Estimates, from a fitted model

Table. ML-estimated static dielectric constant ε_s.
DyIn3O6 | 11.8
Ba5Si2O9 | 18.1
Ge0.85Si0.15Br2 | 11.2
Ca2TiSi2O8 | 20.0
Rb2Ge2O3 | 10.0
AlO6TaTe | 22.8
YHoS3 | 17.9
Pd2V3Na9I4O24 | 7.8
Ca3SrGe4O12 | 13.5
TaNdBa2O6 | 38.9
Cr2NiY4S10 | 17.6
CaBi2Cl2O3 | 20.9
WNiSO6 | 9.2
Zn4Fe6O13 | 14.9
B3Cu4GdO10 | 9.0
Ca5B3ClO9 | 9.4
melilite-type CdBa2Ge2O7 | 9.4
MnGaO3 | 14.1
ZrEuNbO6 | 27.7
Mg2Si0.85Sn0.15O4 | 7.5
Ta4Ca5O15 | 36.4
Tl3PrCa4O10 | 18.1
BaHfGe3O9 | 9.3
NbGdSiPtO7 | 14.6